Estimates for ideal, clean interfaces

Formula; Theory; Remark; Work of separation W_sep [J/m^2]
AgMg (110)/Ti2N (101) interface; surrogate r2SCAN+rVV10; this method has passed no lab check, and failed one on pairs that react; 2.21
LaCu2 (0001)/TbTe (100) stack; surrogate r2SCAN+rVV10; -; 1.43
I41/amd YSi2(101) on Pnma Cr3C2(001); surrogate r2SCAN+rVV10; -; 3.4
Pd (111)/Zr-terminated CaZrO3 (010) interface; surrogate r2SCAN+rVV10; this method failed a lab check: a work of adhesion's change between two substrates; 1.49
VB (010)/Ca4Bi2O (001) stack; surrogate r2SCAN+rVV10; this method failed a lab check: work of separation; 1.54
Ti2N (111)/La2O2Se (0001) stack; surrogate r2SCAN+rVV10; this method failed a lab check: work of separation; 1.65
Pt3Te4 (0001)/ThSe (100) stack; surrogate r2SCAN+rVV10; -; 1.17
Bi2Al4O9 (010)/AlP (110) stack; surrogate r2SCAN+rVV10; -; 0.79
PdGe (011)/AuSn (10-10) stack; surrogate r2SCAN+rVV10; -; 1.76
XeF2 (101)/BiOBr (001) stack; surrogate r2SCAN+rVV10; -; 0.19
V2B3 (010)/TmTl (110) stack; surrogate r2SCAN+rVV10; -; 3.13
BaSnO3 (110)/TeO3 (01-12) stack; surrogate r2SCAN+rVV10; -; 2.02
AlPO4 (10-10)/monoclinic HfZrO4 (10-2) [ferroelectric hafnia (210)] stack; surrogate r2SCAN+rVV10; -; 1.58
Pnnm CuSe2(010) on C2/c Nb2O5(100); surrogate r2SCAN+rVV10; this method failed a lab check: work of separation; 0.43
Fm-3m NbN(100) on R-3m NaScO2(0001); surrogate r2SCAN+rVV10; this method failed a lab check: work of separation; 0.37
YIr2 (100)/La3TaO7 (100) stack; surrogate r2SCAN+rVV10; this method failed a lab check: work of separation; 2.41
TaSe3 (001)/PdGa (110) stack; surrogate r2SCAN+rVV10; -; 1.05
TiAlN2 (001) [rock salt (100)]/LaMg2 (100) stack; surrogate r2SCAN+rVV10; -; 1.4
CaGeN2 (001)/NaYS2 (10-14) stack; surrogate r2SCAN+rVV10; -; 1.46
PrScO3 (100)/Sb2S3 (100) stack; surrogate r2SCAN+rVV10; -; 0.69
WN (0001)/Cu3Au (110) stack; surrogate r2SCAN+rVV10; -; 4.04
AuZn (100)/NbRu (101) stack; surrogate r2SCAN+rVV10; -; 3.32
Fm-3m Fe3Si(111) on Fm-3m ScSb(100); surrogate r2SCAN+rVV10; -; 2.08
Cu (100)/FeB (210) stack; surrogate r2SCAN+rVV10; -; 2.95